Crystal	Symmetry	Functional	ρ(300 K) [μΩ cm]
Ni4BeTi3C	P-6m2, no. 187	ML-r²SCAN	65